Surrogate-model predictions

Pm-3n Nb3Au(100) on I4/m Hf5Te4(110) by ML-predicted r²SCAN+rVV10 -> work of separation W_sep 2.09 J/m^2
I41md NbP(101) on Pnnm PtGe2(101) by ML-predicted r²SCAN+rVV10 -> work of separation W_sep 2.5 J/m^2
hcp Os(0001)/rhombohedral ScBO3(10-11) by ML-predicted r²SCAN+rVV10 (remark: this method failed a lab check: work of separation) -> work of separation W_sep 0.9 J/m^2
MoSi2-type TaNi2(001)/CsCl-type TmTl(110) by ML-predicted r²SCAN+rVV10 -> work of separation W_sep 3.29 J/m^2
orthorhombic CaTiO3(100)/cubic GaSb(110) by ML-predicted r²SCAN+rVV10 -> work of separation W_sep 0.42 J/m^2
hexagonal Hf2S(0001)/fcc Al(110) by ML-predicted r²SCAN+rVV10 -> work of separation W_sep 3.32 J/m^2
tetragonal Ca2ZnN2(001)/pyrochlore Ca2Ta2O7(100) by ML-predicted r²SCAN+rVV10 -> work of separation W_sep 1.59 J/m^2
hexagonal ScB2(10-11)/zinc-blende AlSb(111)A by ML-predicted r²SCAN+rVV10 (remark: this method failed a lab check: work of separation) -> work of separation W_sep 1.7 J/m^2
hexagonal PdTe(10-10)/orthorhombic InGaN2(010) [wurtzite (10-10)] by ML-predicted r²SCAN+rVV10 (remark: this method failed a lab check: work of separation) -> work of separation W_sep 1.27 J/m^2
P63/mcm Hf5Si3(10-10) on Fm-3m Ni(100) by ML-predicted r²SCAN+rVV10 -> work of separation W_sep 4.92 J/m^2
Nb(110) on PbWO4(001) (scheelite structure) by ML-predicted r²SCAN+rVV10 (remark: this method failed a lab check: a work of adhesion's change between two substrates) -> work of separation W_sep 1.84 J/m^2
WC-type MoP(0001)/MoSi2-type OsAl2(101) by ML-predicted r²SCAN+rVV10 (remark: this method failed a lab check: work of separation) -> work of separation W_sep 4.35 J/m^2